Surrogate-model predictions

We ran ML-r2SCAN+rVV10 on Pt$_{2}$Ge$_{3}$(100) [Pnma] grown on Na$_{2}$S(111) [Fm$\bar{3}$m] (remark: this method failed a lab check: work of separation) and found that its work of interfacial separation is 0.66 J/m^2.